Estimates, from a fitted model

For each compound: ML-estimated highest zone-center phonon frequency [cm⁻¹]; ML-estimated bulk modulus K [GPa]; ML-estimated point of fusion [K]; ML-estimated hardness [GPa]; ML-estimated Debye temperature [K]
SrAs$_2$O$_6$: 750 110 1532 5.4 492
SnGeO$_4$: 850 220 1726 14.0 614
Na$_2$Co(WO$_4$)$_2$ (space group P-1): 910 90 1296 4.77 356
SrIr(GeO3)3: 910 90 1534 7.8 356
TaK$_2$ErCrO$_8$: 960 64 1526 4.48 341
RbAuN$_2$: 1500 23 744 1.48 158
RbBrF4 (space group C2/c): 550 15 439 0.63 164
CuNa$_3$C$_2$O$_2$: 1700 32 922 2.41 322
TcS2Br12: 420 11 408 0.76 119
CaTi2Er2O8: 780 170 2031 9.4 508
Tl$_2$SnBr$_6$: 210 17 702 0.58 122
Fe$_{10}$GePb$_3$O$_{20}$: 820 110 1495 5.3 374
GeNiO$_2$: 730 61 1275 6.0 375
LiAuN$_2$: 1200 56 865 2.93 249
FeCoO$_3$: 650 220 1670 10.3 579
SiGeO$_4$: 1100 45 1429 9.5 458